## glassy ZrO2-TiO2-HfO2 (molar ratio 53:25:22)
ML-r²SCAN results
remark: a learned potential made the glass
static relative permittivity ε_r: 24

## amorphous Hf53Ga20Nb16Se11 oxide
ML-r²SCAN results
remark: a learned potential made the glass
static relative permittivity ε_r: 17

## glassy Al2O3–HfO2–Lu2O3 (36 mol% Al2O3, 56.1 mol% HfO2, 7.9 mol% Lu2O3)
ML-r²SCAN results
remark: a learned potential made the glass
static relative permittivity ε_r: 13

## amorphous Ge22In12Te66
ML-r²SCAN results
remark: a learned potential made the glass
static relative permittivity ε_r: 28

## glassy In70S23Ge7
ML-r²SCAN results
remark: a learned potential made the glass
static relative permittivity ε_r: 29

## glassy N65Si35 (density 2.384 g/cm³)
ML-r²SCAN results
remark: a learned potential made the glass
static relative permittivity ε_r: 8

## glassy HfO2-Nb2O5 (molar ratio 95.3:4.7)
ML-r²SCAN results
remark: a learned potential made the glass
static relative permittivity ε_r: 20

## amorphous Hf73Al27 oxynitride with 45% N
ML-r²SCAN results
remark: a learned potential made the glass
static relative permittivity ε_r: 21

## glassy N34Si66 (density 2.607 g/cm³)
ML-r²SCAN results
remark: a learned potential made the glass
static relative permittivity ε_r: 14

## glassy Se56S27As17
ML-r²SCAN results
remark: a learned potential made the glass
static relative permittivity ε_r: 8

## glassy Sc0.55Hf0.45O1.48N0.16
ML-r²SCAN results
remark: a learned potential made the glass
static relative permittivity ε_r: 21

## glassy B2O3–SiO2–P2O5 (40.3 mol% B2O3, 50.7 mol% SiO2, 9 mol% P2O5)
ML-r²SCAN results
remark: a learned potential made the glass
static relative permittivity ε_r: 3.7

## glassy Al2O3–SiO2–B2O3 (33.6 mol% Al2O3, 57.1 mol% SiO2, 9.3 mol% B2O3)
ML-r²SCAN results
remark: a learned potential made the glass
static relative permittivity ε_r: 5.5

## glassy In2O3–Ga2O3–GeO2 (48.7 mol% In2O3, 25.2 mol% Ga2O3, 26.1 mol% GeO2)
ML-r²SCAN results
remark: a learned potential made the glass
static relative permittivity ε_r: 14

## amorphous Al59Y26Hf15 oxide
ML-r²SCAN results
remark: a learned potential made the glass
static relative permittivity ε_r: 13

## glassy Se35S31Ge26Si8
ML-r²SCAN results
remark: a learned potential made the glass
static relative permittivity ε_r: 7.4

## glassy B2O3–SiO2–Al2O3 (33.1 mol% B2O3, 46.2 mol% SiO2, 20.8 mol% Al2O3)
ML-r²SCAN results
remark: a learned potential made the glass
static relative permittivity ε_r: 4.4

## glassy In2O3–ZnO–TeO2 (56.2 mol% In2O3, 28.1 mol% ZnO, 15.6 mol% TeO2)
ML-r²SCAN results
remark: a learned potential made the glass
static relative permittivity ε_r: 16

## glassy Se48Sb44Si8
ML-r²SCAN results
remark: a learned potential made the glass
static relative permittivity ε_r: 22

## glassy Al2O3–HfO2–SiO2–Nb2O5 (31.3 mol% Al2O3, 43.5 mol% HfO2, 20.4 mol% SiO2, 4.8 mol% Nb2O5)
ML-r²SCAN results
remark: a learned potential made the glass
static relative permittivity ε_r: 12

## amorphous Ta72Al15Ba13 oxynitride with 16% N
ML-r²SCAN results
remark: a learned potential made the glass
static relative permittivity ε_r: 18

## amorphous Mg56Zr31Hf7Y6 oxynitride with 26% N
ML-r²SCAN results
remark: a learned potential made the glass
static relative permittivity ε_r: 18

## glassy Al2O3–SiO2–TiO2–Bi2O3 (59.8 mol% Al2O3, 24.6 mol% SiO2, 11.5 mol% TiO2, 4.1 mol% Bi2O3)
ML-r²SCAN results
remark: a learned potential made the glass
static relative permittivity ε_r: 9

## glassy Nb2O5–P2O5–B2O3 (47 mol% Nb2O5, 41 mol% P2O5, 12 mol% B2O3)
ML-r²SCAN results
remark: a learned potential made the glass
static relative permittivity ε_r: 12

## amorphous S72Ti28 oxide
ML-r²SCAN results
remark: a learned potential made the glass
static relative permittivity ε_r: 10

## amorphous Hf86Sc10Co4 oxide
ML-r²SCAN results
remark: a learned potential made the glass
static relative permittivity ε_r: 19

## glassy HfO2–SiO2–B2O3 (54.1 mol% HfO2, 35.4 mol% SiO2, 10.5 mol% B2O3)
ML-r²SCAN results
remark: a learned potential made the glass
static relative permittivity ε_r: 10

## glassy Se44Sb34As13Ge9
ML-r²SCAN results
remark: a learned potential made the glass
static relative permittivity ε_r: 22

## glassy SiO2-Al2O3-B2O3 (molar ratio 89.5:8.8:1.7)
ML-r²SCAN results
remark: a learned potential made the glass
static relative permittivity ε_r: 4.1

## glassy TiO2-GeO2 (molar ratio 58:42)
ML-r²SCAN results
remark: a learned potential made the glass
static relative permittivity ε_r: 15

## glassy Hf0.6Al0.2Si0.2O1.38N0.35
ML-r²SCAN results
remark: a learned potential made the glass
static relative permittivity ε_r: 15

## amorphous Al46Ge26Ni20Ga8 oxide
ML-r²SCAN results
remark: a learned potential made the glass
static relative permittivity ε_r: 9